Estimates for ideal, clean interfaces

* cubic AgBr(111)/tetragonal PrOI(001): ML-predicted r²SCAN+rVV10 ideal work of separation 0.27 J m-2
* cubic Sr3BiN(110)/rhombohedral RbTbS2(10-14): ML-predicted r²SCAN+rVV10 ideal work of separation 0.74 J m-2